# Machine-learning estimates for possibly hypothetical materials (not first-principles results)

## SrGe₂₄PdRh₁₇ (space group Cm)
ML-DFT-r2SCAN results
mean sound speed: 3.2 km/s

## AgAuF₄ (space group P1̄)
ML-DFT-r2SCAN results
mean sound speed: 1.5 km/s

## SrGeF6 (space group Fm-3m)
ML-DFT-r2SCAN results
mean sound speed: 3.0 km/s

## SrAl23 (space group Pm-3n)
ML-DFT-r2SCAN results
mean sound speed: 3.8 km/s